All values below are estimates from a machine-learned model of what the named method would give, not calculations or measurements. Some random noise has been added.

Estimated solute segregation energy (energy with the dopant at its preferred interface site less that with it in the semiconductor) for an interstitial Nb atom at the plane of contact between NbCr2 and Si(111) (remark: an idealized interface) (surrogate r2SCAN): -2.5 eV.
Within surrogate r2SCAN, the dopant segregation energy (best interface site relative to the semiconductor interior, negative if the interface is preferred) for interstitial vanadium located at the Si(001)/Ti (hcp) boundary (remark: an idealized interface) comes to -3.0 eV.
According to surrogate r2SCAN, the minimum segregation energy (interface minus semiconductor interior, at the most favourable site) for an interface between V and SiGe(110) containing one Zn atom in place of a host Si atom (remark: an idealized interface) equals -1.3 eV.
For the interfacial dopant segregation energy for a substitutional Sb atom placed at the TiN-on-Ge(110) interface (remark: an idealized interface), the surrogate r2SCAN value is about -1.65 eV.
Q: What is the surrogate r2SCAN segregation energy (negative when the best interface site is more stable than a site inside the semiconductor) for an interface between Ta (bcc) and Ge(001) containing Te on the Ge sublattice (remark: an idealized interface)? A: -2.20 eV.
Note that the surrogate r2SCAN segregation energy (minimum dopant energy over interface sites minus its energy within the semiconductor) for the Ni interstitial at the buried interface of TaCr2 (relaxed from COD 1527318)-covered Si(111) (remark: an idealized interface) is -1.35 eV.
Within the surrogate r2SCAN approximation, the interface segregation energy for the Sr5Ge3/Si(110) interface with a single In atom replacing Si (remark: an idealized interface) takes the value -2.00 eV.
As for B substituting for Si at the interface of Si(111) with an overlayer of Bi (remark: an idealized interface), the segregation energy with surrogate r2SCAN comes out at -0.27 eV.
In this work, the segregation energy (dopant energy at the best interface site minus that inside the semiconductor) for one Mo atom in an interstitial position placed at the CoSi-on-Ge(001) interface (remark: an idealized interface) at the surrogate r2SCAN level is -3.0 eV.
Next is ErBi on Si(110) with Be on the Si sublattice at the interface (remark: an idealized interface), where surrogate r2SCAN puts the solute segregation energy (energy with the dopant at its preferred interface site less that with it in the semiconductor) at -1.70 eV.
Surrogate r2SCAN puts the segregation energy per atom (most stable interface position minus a position inside the semiconductor) for an extra Zr atom between lattice sites at the plane of contact between amorphous TiO2 and Ge(001) (remark: an idealized interface; a learned potential made the glass) at about -6.2 eV.
Estimated solute segregation energy (energy with the dopant at its preferred interface site less that with it in the semiconductor) for a single Ti interstitial in the interfacial region of Os/Si(111) (remark: an idealized interface) (surrogate r2SCAN): about -2.20 eV.
